A fitted model's guesses.

Crystal, Functional, Remark, Ideal work of separation [J m-2]
stack of two TaNi2S2 monolayers, ML-r2SCAN+rVV10, this method failed a lab check, 0.38
bilayer CuC2N2H2S2Cl, ML-r2SCAN+rVV10, this method failed a lab check, 0.27
stack of two YTe2Se monolayers, ML-r2SCAN+rVV10, this method failed a lab check, 0.39
stack of two SbAsO3 monolayers, ML-r2SCAN+rVV10, this method failed a lab check, 0.36
stack of two CoS2 monolayers, ML-r2SCAN+rVV10, this method failed a lab check, 0.71
stack of two TaAsS monolayers, ML-r2SCAN+rVV10, this method failed a lab check, 0.40
stack of two ThNBr monolayers, ML-r2SCAN+rVV10, this method failed a lab check, 0.37
stack of two NbCoTe5 monolayers, ML-r2SCAN+rVV10, this method failed a lab check, 0.38
stack of two ThS2 monolayers, ML-r2SCAN+rVV10, this method failed a lab check, 0.35
stack of two SnPS3 monolayers, ML-r2SCAN+rVV10, this method failed a lab check, 0.24
stack of two CeGaI monolayers, ML-r2SCAN+rVV10, this method failed a lab check, 0.24
stack of two NbTe2I2 monolayers, ML-r2SCAN+rVV10, this method failed a lab check, 0.24